ML estimates for known or invented materials:

amorphous In–Te–Se–S (8 at.% In, 45 at.% Te, 40 at.% Se and 7 at.% S)
functional: ML-r2SCAN with HSE06's shift
remark: a learned potential made the glass; this method failed a lab check
estimated E<sub>g</sub> (Tauc): 0.72 eV

BaSrMn2O5 (Pcca), (101) surface
functional: ML-r2SCAN+U
surface energy σ: 1.05 J/m²

B2 S4 Sr1 (Cccm, No. 66), (1 1 1) face, from the bulk band edges
functional: ML-HSE06
valence band maximum below the vacuum level: 6.37 eV

amorphous Sn<sub>0.48</sub>Mg<sub>0.35</sub>Ga<sub>0.17</sub>O<sub>x</sub>
functional: ML-r2SCAN with HSE06's shift
remark: a learned potential made the glass; this method failed a lab check
estimated E<sub>g</sub> (Tauc): 2.84 eV